Estimates for ideal, clean interfaces

Ni₃Sn₄(001)/Mg(10-11); ML-estimated r2SCAN+rVV10; work of separation: 1.75 J/m²
FeAl₆(100)/NaAlF₄(010); ML-estimated r2SCAN+rVV10 (remark: this method failed a lab check: work of separation); work of separation: 0.39 J/m²
TiC(100)/BaS₃(001); ML-estimated r2SCAN+rVV10 (remark: this method failed a lab check: work of separation); work of separation: 1.06 J/m²
NbPd₃(001)/PtAl(100); ML-estimated r2SCAN+rVV10; work of separation: 3.67 J/m²
Cr₃C(010)/YMg(100); ML-estimated r2SCAN+rVV10; work of separation: 3.38 J/m²
Fe(100)/ZrRh₃(110); ML-estimated r2SCAN+rVV10; work of separation: 4.36 J/m²
Cr₃C₂(001)/Fe(110); ML-estimated r2SCAN+rVV10; work of separation: 5.03 J/m²
BaAg₅(11-21)/PrMg₂(111); ML-estimated r2SCAN+rVV10; work of separation: 1.7 J/m²
Ti-ended PbTiO₃(100) (tetragonal perovskite type)–CuAu(101) interface; ML-estimated r2SCAN+rVV10 (remark: this method failed a lab check: a work of adhesion's change between two substrates); work of separation: 0.97 J/m²
Re(10-10)/GeS(100); ML-estimated r2SCAN+rVV10 (remark: this method failed a lab check: work of separation); work of separation: 2.25 J/m²
P42/mnm Ti2N(110) on Cccm SrGa2Te4(110); ML-estimated r2SCAN+rVV10 (remark: this method failed a lab check: work of separation); work of separation: 2.75 J/m²
Nb₂C(01−12) (anti-CdI2 type)–Pb(001) interface; ML-estimated r2SCAN+rVV10 (remark: this method has passed no lab check, and failed one on pairs that react); work of separation: 2.15 J/m²